Estimates, from a fitted model

ML-estimated enthalpy of formation [eV/atom]
copper zirconate, -2.6
CaHfAlO<sub>4</sub>F, -3.7
Ni<sub>3</sub>TeS<sub>6</sub>, -0.36
Cu2NbHO5, -1.6
Cs3ZnI5 (P212121), -1.5
KAsCu<sub>2</sub>O<sub>5</sub>, -1.4
P<sub>8</sub>O<sub>11</sub>, -1.9
Fe(AsS<sub>2</sub>)<sub>2</sub>, -0.31
N<sub>2</sub>Ti<sub>3</sub>, -1.6
CeNi2Sn, -0.54
SrAl, -0.24
LiCdN, -0.21
CaZn3F8 (Fm-3m), -3.0
chromium(VI) fluoride (Pnma), -2.0
Co<sub>2</sub>HfCd, -0.25
Li<sub>2</sub>Er, 0.02
NaMoO<sub>2</sub>F<sub>3</sub> (Imma), -2.5
BaY<sub>2</sub>NiS<sub>5</sub> (Immm), -2.0
CaSn<sub>2</sub>Au<sub>1.4</sub>Pd<sub>0.6</sub>, -0.58
La3Zn11, -0.34
SbAs<sub>2.4</sub>P<sub>0.6</sub>S<sub>4</sub>F<sub>6</sub>, -1.4
Zn<sub>3</sub>O<sub>4</sub>, -1.5
Be2CuS3, -0.9
Na<sub>3</sub>AlN<sub>2</sub>, -0.61
MnFeF4, -2.7
Br<sub>2</sub>Te<sub>5</sub>, -0.17
diyttrium triselenide, -2.1
Al<sub>1.38</sub>Cu<sub>0.62</sub>B (P6<sub>3</sub>/mmc), -0.14
SrAl<sub>4</sub>S<sub>7</sub> (Pmn2<sub>1</sub>), -1.6
Li<sub>2</sub>PdF<sub>4</sub>, -2.5
K<sub>6</sub>Ge<sub>2</sub>Te<sub>6</sub>O, -1.0
Ge<sub>2</sub>CuNi, -0.18